Rough figures, taken from calculations and perturbed at random.

For reference, the approximate r2SCAN meta-GGA metastable acceptor level (-1/0) above Ev for indium incorporated on the zinc sublattice paired with the selenium vacancy in zinc-blende ZnSe is 0.99 eV.
If you need the metastable triple donor level (+2/+3) above Ev for C on O's site next to Ca on Zr's site in monoclinic ZrO2 (P21/c) (remark: the host may rearrange around C_O–Ca_Zr(+2)), approximate r2SCAN meta-GGA gives 1.4 eV.
System: fluorine incorporated on the oxygen sublattice paired with nitrogen incorporated on the oxygen sublattice in monoclinic hafnium oxide; functional: approximate r2SCAN meta-GGA; metastable double donor level (+1/+2) above Ev: 0.7 eV.
When yttrium incorporated on the germanium sublattice paired with the oxygen vacancy in alpha-quartz germanium dioxide is treated with approximate HSE06 hybrid DFT, the metastable donor level (0/+1) above Ev is about 3.6 eV.
The metastable triple donor level (+2/+3) above Ev that approximate HSE06 hybrid DFT assigns to chlorine incorporated on the oxygen sublattice paired with strontium incorporated on the zirconium sublattice in monoclinic zirconia is 0.87 eV.
For the indium vacancy paired with an interstitial hydrogen atom in monoclinic InGaZnO4 (IGZO) (P2/m, No. 10, atomically ordered alloy) (remark: the host may rearrange around v_In–H_i(+1); the host may rearrange around v_In–H_i(0)), the approximate HSE06 hybrid DFT metastable donor level (0/+1) above Ev is about 1.1 eV.
Here the metastable transition level (+6/+7) above Ev for La on Hf's site next to S on O's site in monoclinic HfO2 (P21/c) (remark: the host may rearrange around La_Hf–S_O(+7); La_Hf–S_O(+7) may not be converged; a level of La_Hf–S_O may be missing) is given by approximate HSE06 hybrid DFT as 0.76 eV.
For a sulfur divacancy in zinc-blende ZnS (F-43m, No. 216), the metastable double donor level (+1/+2) above Ev at the approximate HSE06 hybrid DFT level of theory is 2.63 eV.
The metastable transition level (+4/+5) above Ev obtained with approximate HSE06 hybrid DFT for carbon incorporated on the oxygen sublattice paired with an interstitial hydrogen atom in monoclinic hafnium oxide (P2_1/c, No. 14) (remark: C_O–H_i(+5) may not be converged) is about 2.50 eV.
Next is tin incorporated on the hafnium sublattice paired with strontium incorporated on the hafnium sublattice in monoclinic hafnium oxide (remark: some electrons of Sn_Hf–Sr_Hf(-4) may be the host's own), where approximate HSE06 hybrid DFT puts the metastable transition level (-4/-3) above Ev at 4.73 eV.
